In place of calculations or measurements, all entries below give a machine-learned model's estimate of what the named method would yield. Some random noise has been added.

Next is the 1NN complex of substitutional Sb on the Ge site with a single H interstitial in germanium, where estimated HSE06 puts the defect-pair binding energy (all species neutral, positive for attraction) at 0.3 eV.
For an extra Cr atom between lattice sites held at a complex of one vacancy and four Zn on adjoining lattice sites in Ge (Fd-3m) (remark: all defects neutral), we find the estimated HSE06 interstitial-to-cluster binding energy to be about 2.04 eV.
Density functional theory with estimated HSE06 puts the pairing energy (isolated neutral defects minus neutral pair, positive if bound) for the Cu-on-Si substitution directly beside interstitial N in silicon at 1.51 eV.
In this work, the binding energy (energy released when two neutral defects form a neutral pair) for Co at an interstitial site and interstitial Al side by side in germanium at the estimated HSE06 level is 1.73 eV.
Question: For the 1NN complex of Cu at a site normally held by Ge with the N-on-Ge substitution in germanium, what is the neutral complex binding energy in estimated HSE06? Answer: 1.7 eV.
For the interstitial detachment energy (cost of moving the added interstitial far from the cluster, all species neutral) for an interstitial Na atom added to the dopant-decorated vacancy C2V in germanium, the estimated HSE06 value is 3.66 eV.
The overall binding energy obtained with estimated HSE06 for the BeNV cluster in germanium (remark: all defects neutral) is about 2.3 eV.
The estimated HSE06 functional places the pairwise binding energy for the Pt_Si substitutional defect adjacent to a single Al interstitial in SiGe, ordered as zinc blende (the real alloy is random) (remark: all defects neutral) at about 2.38 eV.
The table lists the estimated HSE06 neutral-interstitial binding energy for a single Zr interstitial held at the vacancy-dopant cluster B4V in Si (Fd-3m) as 4.7 eV.
Note that the estimated HSE06 binding energy (cost of moving the two defects far apart, all species neutral) for a pair of adjacent defects in SiGe comprising the Be-on-Ge substitution and substitutional In on the Ge site is 0.3 eV.
The entry for the Ga-on-Ge substitution directly beside an interstitial Cr atom in Ge (remark: all defects neutral) records the estimated HSE06 pair binding energy as 1.2 eV.
Estimated HSE06 binding energy (cost of moving the two defects far apart, all species neutral) for germanium with the O-on-Ge substitution sitting right next to substitutional O: 1.35 eV.
Next is the Cu_i defect trapped by a dopant-vacancy complex of composition C2V in Ge, where estimated HSE06 puts the sequential binding energy (energy with which the preformed neutral cluster holds one further neutral interstitial) at about 3.5 eV.
Note on a complex of Ru occupying one Ge site and the Zn interstitial at nearest-neighbour separation in SiGe, ordered as zinc blende (the real alloy is random): binding energy (separated minus paired, all defects neutral) with estimated HSE06 is 2.0 eV.
In estimated HSE06, the binding energy (drop in energy from two distant neutral defects to one neutral pair) associated with the nearest-neighbour pair of the C-on-Si substitution and a single S interstitial in SiGe, ordered as zinc blende (the real alloy is random) is 0.6 eV.
